Ca8 Sb6 Sr1 (R-3, no. 148), temperature: 300 by ML-r2SCAN -> isotopically pure average lattice thermal conductivity at 300 K (r2SCAN, BTE) 1.64 W m-1 K-1
La1 Li3 Se3 (R-3, no. 148) by ML-r2SCAN+rVV10 -> isotopically pure average lattice thermal conductivity at 300 K (r2SCAN, BTE) 3.01 W m-1 K-1
Ag2 Si1 Te4 Zn1 (Pc, no. 7) by ML-r2SCAN -> isotopically pure average lattice thermal conductivity at 300 K (r2SCAN, BTE) 0.89 W m-1 K-1
Al2 O7 Si2 (C2/m, no. 12), T/K = 300 by ML-r2SCAN -> phonon thermal conductivity of the isotopically pure crystal 15.2 W m-1 K-1
clinopyroxene GeCoO₃, T/K = 300 by ML-r2SCAN+U -> phonon thermal conductivity of the isotopically pure crystal 9.4 W m-1 K-1
As1 Ca1 Mg1 Sc3 Se5 (P2₁, no. 4), T/K = 300 by ML-r2SCAN -> phonon thermal conductivity of the isotopically pure crystal 4.3 W m-1 K-1
K1 Mg4 P3 (P4/nmm, no. 129) by ML-r2SCAN -> isotopically pure average lattice thermal conductivity at 300 K (r2SCAN, BTE) 3.18 W m-1 K-1
Cs3 Mg3 O10 Rb3 Ru1 Zn2 (Cm, no. 8), T/K = 300 by ML-r2SCAN -> phonon thermal conductivity of the isotopically pure crystal 1.35 W m-1 K-1
GaAl4Sb5 (I-4), temperature: 300 by ML-r2SCAN+rVV10 -> isotopically pure average lattice thermal conductivity at 300 K (r2SCAN, BTE) 42 W m-1 K-1
Co1 O8 Sr4 Ta1 (Cmmm, no. 65), T/K = 300 by ML-r2SCAN+U -> phonon thermal conductivity of the isotopically pure crystal 6.7 W m-1 K-1
Zr2MgCaO6 (R-3), at 300 K by ML-r2SCAN+U -> phonon thermal conductivity of the isotopically pure crystal 6.3 W m-1 K-1
O8 Sr1 V2 Zr1 (P-1, no. 2), T/K = 300 by ML-r2SCAN -> phonon thermal conductivity of the isotopically pure crystal 2.10 W m-1 K-1